Rough figures, taken from calculations and perturbed at random

Crystal; Space group; Case; Method; Remark; Result
α-Al2O3; -; Si_Al-V_Al complex; approximate HSE06; Si_Al–v_Al can rearrange into a lower defect; transition level above valence band (0/-1) 0.96 eV
monoclinic ZrO2; No. 14; Al_Zr-C_O complex; approximate HSE06; "the host may rearrange around Al_Zr–C_O(+5); Al_Zr–C_O(+5) may not be converged"; transition level above valence band (+5/+3) 2.4 eV
Al1 N1; -; Be_Al-Y_Al complex; approximate HSE06; -; transition level above valence band (0/-1) 1.25 eV
tetragonal Hf1 O4 Si1; No. 141; F_O-Y_Hf complex; approximate HSE06; the host may rearrange around F_O–Y_Hf(-2); transition level above valence band (0/-2) 6.38 eV
orthorhombic N2 O1 Si2; No. 36; V_N center; approximate HSE06; "v_N(+3) can rearrange into a lower defect; v_N can rearrange into a lower defect"; transition level above valence band (+3/+1) 0.14 eV
α-quartz SiO2; -; C_O-Ge_Si complex; approximate HSE06; "C_O–Ge_Si(+2) has rearranged away from the named sites; C_O–Ge_Si can rearrange into a lower defect"; transition level above valence band (+2/0) 2.52 eV
monoclinic HfO2; -; Nb_Hf-N_i complex; approximate HSE06; Nb_Hf–N_i can rearrange into a lower defect; transition level above valence band (+3/+2) 1.4 eV
4H-SiC; -; Al_Si-C_Si complex; approximate HSE06; -; transition level above valence band (0/-1) 0.08 eV
β-Ga2O3; -; Zn_Ga-Zn_Ga complex; approximate HSE06; -; transition level above valence band (-1/-2) 1.52 eV
diamond cubic Si; Fd-3m; Au on Si's site next to B on Si's site; approximate HSE06; at or just beyond a band edge in HSE06; transition level above valence band (+2/+1) 0.52 eV
monoclinic ordered Hf0.5Zr0.5O2; No. 7; Sr_Hf-W_Hf complex, an ordered alloy; approximate HSE06; -; transition level above valence band (-2/-3) 4.68 eV
cubic Y2O3; Ia-3; Hf on Y's site next to interstitial O; approximate HSE06; -; transition level above valence band (+2/+1) -0.2 eV
O1 Zn1; -; In_Zn-V_Zn complex; approximate HSE06; -; transition level above valence band (0/-1) 0.63 eV
beta-Si3N4; -; V_N-V_Si complex; approximate HSE06; -; transition level above valence band (+1/0) 0.94 eV
bixbyite In2O3; No. 206; Ca_In center; approximate HSE06; the host may rearrange around Ca_In(+1); transition level above valence band (+1/0) 0.1 eV
CuAu-type In0.5Ga0.5As; -; Sn_In-H_i complex, an ordered alloy; approximate HSE06; -; transition level above valence band (+2/0) 0.7 eV